The following values are all machine-learning estimates of the named functional's results, rather than calculations or measurements. Some random noise has been added.

Entry for the Li interstitial where thallium meets SiGe(100) (remark: an idealized interface): surrogate r²SCAN bulk-to-interface transfer energy (dopant energy at the best interface site minus that in the semiconductor) = -0.4 eV.
Applied to an interface between erbium monosilicide (CrB type) and silicon(110) containing substitutional Bi on the Si site (remark: an idealized interface), surrogate r²SCAN gives the segregation energy (negative when the best interface site is more stable than a site inside the semiconductor) as about -0.8 eV.
Question: For substitutional P on the Ge site at the boundary between germanium(110) and a film of rhenium (hcp) (remark: an idealized interface), what is the segregation energy (negative when the best interface site is more stable than a site inside the semiconductor) in surrogate r²SCAN? Answer: -2.0 eV.
Using surrogate HSE, we find that the Eb (neutral defects, positive = bound) for vanadium substituting for Cd neighboring the Li interstitial in cubic CdTe is about 0.7 eV.
